The numbers that follow are not calculations or measurements: all are machine-learned estimates of what the specified method would give. Some random noise has been added.

For Hf on Ga's site next to interstitial C in wurtzite GaN (P63mc), the estimated HSE06 binding energy of the complex (isolated defects minus complex) for neutral defects is 2.06 eV.
Density functional theory with estimated HSE06 puts the binding energy (isolated defects minus complex) for neutral defects for a complex of O-site Bi and Ce-site Sc in fluorite ceria at 1.97 eV.
For a defect pair of a F interstitial defect and a Mo interstitial defect in B4 ZnO, we find the estimated HSE06 binding energy (positive if they attract) (between neutral defects) to be 4.0 eV.
The value we adopt for the estimated HSE06 pairing energy for neutral defects (positive if bound) of As on P's site next to C on P's site in zinc-blende InP (F-43m) is 0.0 eV.
The estimated HSE06 functional places the binding energy (positive if they attract) (between neutral defects) for a vacancy of Zn next to interstitial Li in ZnTe (F-43m) at about 3.18 eV.
With the estimated HSE06 functional, the association energy (positive if bound) for neutral pair from neutral constituents for Se on O's site next to interstitial Sc in Si2N2O (Cmc21) works out to 0.4 eV.
With estimated HSE06, the binding energy (positive if they attract) (between neutral defects) for Re on Al's site next to interstitial Cr in wurtzite AlN (P63mc) is about 1.72 eV.
Estimated HSE06 puts the pair binding energy for neutral pair from neutral constituents (> 0 is attractive) for a F dopant on an O site neighboring a W dopant on a Zr site in baddeleyite (zirconium(IV) oxide) at 2.9 eV.
For the Hf_i-C_i associate in cubic zinc selenide, estimated HSE06 gives the E_bind (energy released on pairing) for neutral pair from neutral constituents as 4.3 eV.
The estimated HSE06 binding energy of the complex (positive if bound) for neutral pair from neutral constituents for the W-Cu pair (W_i–Cu_i) in bixbyite In2O3 (Ia-3) is 0.0 eV.
Note that the estimated HSE06 complex binding energy for neutral defects (isolated defects minus complex) for hydrogen in an interstitial position adjacent to bismuth substituting for silicon in zircon (ZrSiO4) is 2.1 eV.
If estimated HSE06 is used for Bi on Si's site next to Sr on Si's site in 3C-SiC (F-43m), the resulting binding energy (positive if they attract) (between neutral defects) is 1.79 eV.
Estimated binding energy (positive if they attract) (between neutral defects) for Bi_In–Ptᵢ in InGaZnO₄ (P2/m, atomically ordered alloy) (estimated HSE06): about 0.73 eV.
Evaluating the complex binding energy (neutral pair from neutral constituents, energy released on pairing) for Na at an interstitial site adjacent to vanadium at an interstitial site in 2H-WS2 (P6_3/mmc, hexagonal) with estimated HSE06 gives about 1.07 eV.
According to estimated HSE06, the E_bind for neutral defects (energy released on pairing) for a C_{i}-Li_{i} pair in cubic boron monoarsenide equals about 1.3 eV.
This section concerns a nearest-neighbor Sc_i–Li_Hf pair in monoclinic hafnium dioxide, whose binding energy (positive if they attract) (between neutral defects) in estimated HSE06 is about 9.0 eV.
With exchange and correlation described by estimated HSE06, the binding energy E_b for neutral pair from neutral constituents (energy cost of separating the pair) for molybdenum at the yttrium position neighboring a manganese interstitial defect (Mo_Y–Mn_i) in cubic Y2O3 (Ia-3) is about 2.98 eV.
